Neural-network predictions for materials that may not exist (not first-principles results).

Q: What does an ML model of a dielectric-dependent hybrid+SOC give for the LaAcO3/Ag0.5K0.5TaO3 heterojunction, strained to LaScO3 (001) (remark: this method failed a lab check)?
A: The VBO (LaAcO3 − K0.5Ag0.5TaO3) is -0.21 eV.

Task: estimate the ML-r2SCAN+rVV10 result for NiAl(110) deposited on Ca-ended CaZrO3(010) (orthorhombic perovskite type) (remark: this method failed a lab check).
Answer: work of separation (WoS) 1.28 J m⁻²